According to ML-PBEsol+SOC, NiInS2 (space group Cc) has an intrinsic resistivity at 300 K of 108 μΩ-cm. According to ML-DFT-r2SCAN, an isolated Hf solute atom in bcc chromium has an enthalpy of solution from the pure element of 1.44 eV. At the ML-HSE06+SOC level, the InGaSb (In fraction 0.625)/InAs heterojunction grown on InAs(001) (remark: this method failed a lab check) shows a valence band offset E_v(In₀.₆₂₅Ga₀.₃₇₅Sb) − E_v(InAs) of 0.83 eV. At the ML-DFT-r2SCAN level, a (101)-oriented surface of intermetallic CaSn₂Al₄ (space group I4/mmm, No. 139) shows a surface energy of 0.63 J/m^2. According to ML-r2SCAN+rVV10, Rh(001) on N-ended TaN(0001) (tungsten carbide structure) (remark: this method failed a lab check) has a separation work of 4.02 J/m^2. According to ML-r2SCAN on a learned potential's paths, V_Pt migration in intermetallic TaPt (space group Pm-3m, No. 221) (path: the easiest) has a barrier height for migration of 1.56 eV. At the ML-DFT-r2SCAN level, the (0001) surface of NaAlP2Se6 (space group P-31c) shows an IP of 6.29 eV. At the ML-r2SCAN+rVV10 level, sodium platinum bromide (Na₂PtBr₄) (space group P4/mmm, No. 123) shows a CBM effective mass of 0.65 m_0. At the ML-DFT-r2SCAN level, Fe6ZrMoSe8 (space group P-1) shows a static ε_r of 18.5. At the ML-DFT-r2SCAN level, BaZr(PO4)2 (space group C2/m) shows a clamped-ion permittivity ε_∞ computed with the r2SCAN functional of 2.88. According to ML-r2SCAN with HSE06 band edges, a V₃Pt/BP(001) stack (remark: this method failed a lab check) has a Schottky barrier height for electrons of 1.05 eV. According to ML-RPBE, a (001)-oriented surface of intermetallic Hf₄Re₃Al (space group Pmmm, No. 47) has a DFT (RPBE) adsorption energy for O* of -2.47 eV. According to ML-DFT-HSE06, Se-Si-Ge-S glass (23 at.% Si, 22 at.% Ge and 13 at.% S, balance Se) (remark: a learned potential made the glass) has an estimated band gap excluding tail states of 2.32 eV. According to ML-DFT-r2SCAN, the (110) surface of Ba2HgMoO6 (space group I4/m) (from the bulk band edges) has an IP of 4.57 eV. At the ML-DFT-r2SCAN level, Ba₇BrClF₁₂ (space group P-4, No. 81) shows a CBM effective mass of 0.59 m_0. At the ML-r2SCAN+rVV10 level, the CuAu(101)/PbF₂(110) (fluorite type) interface (remark: this method failed a lab check) shows a separation work of 0.52 J/m^2. According to ML-r2SCAN+rVV10, RhNbSe (space group P4/nmm) has a shear modulus of 42.0 GPa. At the ML-r2SCAN with HSE06 band edges level, a H interstitial defect in zirconia (space group P4₂/nmc, No. 137) (defect formation energy minimized over growth conditions) (remark: further charges may be stable) shows a defect formation enthalpy with the Fermi energy at midgap of 1.14 eV. At the ML-r2SCAN+D3 level, Te-Se-Ge-Sb glass (21 at.% Se, 17 at.% Ge and 11 at.% Sb, balance Te) (remark: a learned potential made the glass) shows an energy of formation of -0.02 eV per atom. At the ML-r2SCAN+rVV10 level, aluminum hafnium silicon oxide glass (Al₀.₃₇Hf₀.₃₄Si₀.₂₉O₁.₈₁₅) (remark: a learned potential made the glass) shows a Young's modulus E of 116 GPa. According to ML-r2SCAN+rVV10 with HSE06 band edges, the MoSe₂ monolayer/WSi₂(110) interface (remark: this method failed a lab check) has a Schottky barrier height for electrons of 0.60 eV. According to ML-DFT-r2SCAN, silicon niobium oxide glass (Si₀.₆₂Nb₀.₃₈O₂.₁₉) (remark: a learned potential made the glass) has a static relative permittivity of 7.50. At the ML-r2SCAN+U+rVV10 level, a (001)-oriented surface of double perovskite InSr₂SbO₆ shows a surface energy of 1.49 J/m^2. At the ML-r2SCAN+U level, manganese molybdenum fluoride (MnMoF₆) (space group R-3, No. 148) shows an estimated energy band gap of 1.81 eV. According to ML-HSE06+SOC, the Al₀.₁₂₅Ga₀.₈₇₅As₀.₃₇₅P₀.₆₂₅/InAlP (In fraction 0.5) heterojunction grown on GaAs(110) (remark: this method failed a lab check) has a valence band offset E_v(Al₀.₁₂₅Ga₀.₈₇₅As₀.₃₇₅P₀.₆₂₅) − E_v(In₀.₅Al₀.₅P) of 0.47 eV. At the ML-DFT-HSE06 level, ordered Cd₀.₅Mg₀.₅S (space group I-42d, No. 122) shows an ε_inf of 4.41. According to ML-DFT-r2SCAN, intermetallic Sr₆Zn₅CuAg₃ (space group Imm2, No. 44) has a shear modulus of 13.6 GPa. According to ML-r2SCAN+rVV10, sodium barium arsenide (Na₄BaAs₂) (space group R-3m, No. 166) has a heat of formation of -0.78 eV per atom. At the ML-r2SCAN+rVV10 level, Pm-3m KZnF₃(110) deposited on Cmce BaSiN₂(010) (remark: this method failed a lab check) shows an ideal work of separation (W_sep) of 0.47 J/m^2. According to ML-DFT-r2SCAN, Pa₁₆TeSe₇O₃₂ (space group Ccce, No. 68) has an average linear thermal expansivity at T = 300 K of 8.7 10⁻⁶/K. According to ML-r2SCAN+rVV10 with HSE06 band edges, the ZrSe₃ monolayer/Sb(0001) interface (remark: this method failed a lab check) has a Schottky barrier height for electrons of 0.40 eV. According to an ML model of the study of adsorption in HSE06 (starting from r2SCAN+rVV10's structures), the (110) surface of MoGa2 (space group I4/mmm) has an E_ads of CO (HSE06) of -2.01 eV.